Estimates, from a fitted model

Columns: ML-estimated Debye temperature Θ_D [kelvins]; ML-estimated highest phonon frequency ω_max [cm⁻¹]
SrSb2: 203, 170
ZrPbAu2: 139, 140
ZrZnNi2Sb2: 310, 240
TiGeOs2: 404, 260
ScPPd: 393, 350
MnSi3P3H9O3: 337, 2200
Zn2.99Y0.01Sb2 (P-3m1): 200, 190
CdP: 257, 340